| crystal | space group | case | theory | remark | result |
|---|---|---|---|---|---|
| Ga | I4/mmm | dilute Mo solute | ML-r²SCAN | - | enthalpy of dissolution of the solute from its elemental form 0.43 eV |
| NaPtGaSeTe | No. 4 | - | ML-HSE06 | - | estimated bandgap 1.04 eV |
| ThHg₂Sn | No. 139 | (210) facet | ML-r²SCAN | - | electron work function 3.78 eV |
| ZrVCu | No. 38 | - | ML-r²SCAN | - | estimated bandgap 0.00 eV |
| MnRhTe₄ | No. 139 | - | ML-r2SCAN+rVV10 | - | formation energy from the elements -0.36 eV atom⁻¹ |
| Rb₂MnSnTe₄ | No. 70 | (011) facet, from the bulk band edges | ML-r2SCAN+rVV10 | - | ionisation energy 4.27 eV |
| MgAl14S | Amm2 | - | ML-r²SCAN | - | estimated bandgap 0.00 eV |
| P42/mnm IrO2(110) on P-31m InSiTe3(0001) | - | - | ML-r2SCAN+rVV10 with HSE06 band edges | this method failed a lab check | electron injection barrier 0.35 eV |
| YPt₂/β-Ga₂O₃(-201) Schottky contact | - | - | ML-r2SCAN with HSE06 band edges | this method failed a lab check | electron injection barrier -0.06 eV |
| monoclinic ScAl₃N₄(010) [wurtzite (11-20)]/fcc Cu(110) | - | - | ML-r2SCAN+rVV10 | this method failed a lab check | work of separation 1.97 J/m^2 |
| Ba₂Sr₂Ca | No. 71 | - | ML-r²SCAN | - | modulus of rigidity 6.4 GPa |
| amorphous HfSiO₄–TaSi₃ interface, with 4.5 interfacial O atoms per nm² | - | - | ML-r²SCAN | a learned potential made the glass; this method failed a lab check | effective work function of the metal on the dielectric 4.36 eV |
| amorphous As7Co61Te32 | - | - | ML-r2SCAN+rVV10 | a learned potential made the glass | density 7.28 g/cm^3 |
| P-3m1 PtSe2(0001) on Pnma LaAsTe(001) | - | - | ML-r2SCAN+rVV10 with HSE06 band edges | this method failed a lab check | electron injection barrier 0.33 eV |
| SrCuMg₁₄O₁₆ | No. 47 | - | ML-r²SCAN | without LO-TO splitting | ω_max(Γ) 674 cm^-1 |
| Pr(HPO₃)(H₂PO₂)·2H₂O | No. 19 | - | ML-HSE06 | 4f levels left out | estimated bandgap 7.48 eV |